Surrogate-model predictions

Lu on Ga's site next to interstitial O in beta-Ga2O3 in C2/m was studied in estimated HSE06 (remark: shallow levels aren't counted), where its transition level above valence band (0/-2) equals 3 eV.